Machine-learning estimates, not calculations

ML-estimated r2SCAN+rVV10 predicts that a CoSi (100)/Ta₃B₂ (110) stack has a work of separation of 4.4 J/m².

ML-estimated r2SCAN+rVV10 gives a Pd₃Te₂ (010)/FeSn (10-10) stack a work of separation of 1.9 J/m².

ML-estimated r2SCAN+rVV10 predicts that a SrSn (001)/GdSb (100) stack has a work of separation of 1.1 J/m².

ML-estimated r2SCAN+rVV10 predicts that a PrBr₃ (10-11)/BiOI (001) stack has a work of separation of 0.2 J/m².

ML-estimated r2SCAN+rVV10 gives a Co₂FeAl (110)/Ba₂MgWO₆ (111) stack (remark: this method failed a lab check: work of separation) a work of separation of 0.8 J/m².

ML-estimated r2SCAN+rVV10 predicts that Ni(111) on HfSi2(101) (C49 structure) (remark: this method has passed no lab check, and failed one on pairs that react) has a work of separation of 4.1 J/m².

ML-estimated r2SCAN+rVV10 predicts that Pm-3m Pd3Sn(100) on R-3m NaYS2(0001) (remark: this method failed a lab check: work of separation) has a work of separation of 0.6 J/m².

ML-estimated r2SCAN+rVV10 gives a La₂BiO₂ (101)/SrF₂ (111) stack (remark: this method failed a lab check: work of separation) a work of separation of 0.7 J/m².

ML-estimated r2SCAN+rVV10 predicts that a LiNbO₂ (0001)/KAlF₄ (102) stack has a work of separation of 0.7 J/m².

ML-estimated r2SCAN+rVV10 predicts that a Ge (110)/CoAl₂O₄ (110) stack has a work of separation of 1.4 J/m².

ML-estimated r2SCAN+rVV10 predicts that a Bi₂Al₄O₉ (100)/LaTaO₄ (100) stack has a work of separation of 0.9 J/m².

ML-estimated r2SCAN+rVV10 gives Fm-3m Al(110) on P4/nmm LaCuOSe(101) (remark: this method failed a lab check: work of separation) a work of separation of 1.3 J/m².

ML-estimated r2SCAN+rVV10 gives P42/mnm RuO2(101) on C2/c ZnSiO3(100) (remark: this method failed a lab check: work of separation) a work of separation of 1.3 J/m².

ML-estimated r2SCAN+rVV10 gives a HfSiO₄ (100)/YF₃ (010) stack a work of separation of 0.8 J/m².

ML-estimated r2SCAN+rVV10 predicts that Fm-3m Co(110) on P42/mnm Bi2MgO6(101) (remark: this method failed a lab check: work of separation) has a work of separation of 4 J/m².

ML-estimated r2SCAN+rVV10 gives Cu(001) on TiAl-ended Ti3AlN(111) (antiperovskite structure) (remark: this method has passed no lab check, and failed one on pairs that react) a work of separation of 4 J/m².

ML-estimated r2SCAN+rVV10 gives a KO (110)/SrO (100) stack a work of separation of 0.4 J/m².

ML-estimated r2SCAN+rVV10 predicts that a LaH₂ (111)/SrBr₂ (100) stack (remark: this method failed a lab check: work of separation) has a work of separation of 0.7 J/m².

ML-estimated r2SCAN+rVV10 gives a Cu₆Sn₅ (001)/Si₃Ge (110) [diamond structure (100)] stack (remark: this method failed a lab check: work of separation) a work of separation of 2.2 J/m².

ML-estimated r2SCAN+rVV10 gives Fm-3m Pt(110) on Fd-3m Si(110) (remark: this method failed a lab check: work of separation) a work of separation of 4.7 J/m².

ML-estimated r2SCAN+rVV10 predicts that a LaSe (100)/HfB₂ (10-11) stack has a work of separation of 1.6 J/m².

ML-estimated r2SCAN+rVV10 predicts that I4/mmm HfH2(101) on Fd-3m YNi2(111) has a work of separation of 2.5 J/m².

ML-estimated r2SCAN+rVV10 gives a Co₂MnAl (110)/ZnSe (110) stack (remark: this method failed a lab check: work of separation) a work of separation of 1.5 J/m².

ML-estimated r2SCAN+rVV10 predicts that a CdCN₂ (11-20)/HfSe₃ (001) stack has a work of separation of 0.4 J/m².

ML-estimated r2SCAN+rVV10 gives a CaMg₂As₂ (10-11)/Sr₂Sn (001) stack a work of separation of 0.8 J/m².

ML-estimated r2SCAN+rVV10 gives Pnnm NiSb2(101) on Fm-3m Mg2Sn(110) (remark: this method failed a lab check: work of separation) a work of separation of 1.1 J/m².

ML-estimated r2SCAN+rVV10 predicts that a GeSb₂Te₄ (0001)/Tl₂O (0001) stack has a work of separation of 0.3 J/m².

ML-estimated r2SCAN+rVV10 gives a DyH₂ (111)/Mo₂GaC (0001) stack a work of separation of 3 J/m².

ML-estimated r2SCAN+rVV10 gives a Pd (100)/SiO₂ (110) (I-42d) stack (remark: this method failed a lab check: work of separation) a work of separation of 1.6 J/m².

ML-estimated r2SCAN+rVV10 predicts that an InBi (102)/ZrIr₃ (111) stack has a work of separation of 2.5 J/m².

ML-estimated r2SCAN+rVV10 gives the La (001)/Sn-terminated 211 MAX-structured Zr₂SnC (0001) interface (remark: this method has passed no lab check, and failed one on pairs that react) a work of separation of 2.7 J/m².

ML-estimated r2SCAN+rVV10 gives Pbcn BiVO4(010) on Pm-3m LaAlO3(110) a work of separation of 1.6 J/m².